At the ML-DFT-r2SCAN level, Sc2Au2Ga (space group Cmmm) shows a plasma frequency ωp of 4.59 eV.